ML-r²SCAN+rVV10 with HSE06 band edges gives Nb(100)/1L-ZrS2 (remark: this method failed a lab check) an n-SBH of 0.6 eV.
ML-r²SCAN+rVV10 with HSE06 band edges predicts that ZrC(100)/1L-ZrNCl (remark: this method failed a lab check) has an n-SBH of 0.1 eV.